Surrogate-model predictions for materials that may not exist (not calculations)

We ran ML-r2SCAN on monoclinic Li3La8Al8Pd10Rh2 (Cm) and found that its absorption of a small sphere in water (700 to 1350 nm) is 5.89 μm²/μm³.
We ran ML-r2SCAN on trigonal RaSr2Y3ScO9 (P31m) and found that its electron density of states mass is 1.08 m_e.
We ran ML-r2SCAN+rVV10 on tetragonal In3SbSe2 (I4/mmm) and found that its highest plasma frequency is 6.03 eV.
We ran ML-r2SCAN on tetragonal TaNbAuPd (P4mm) and found that its elastic constant (C12) is 194 GPa.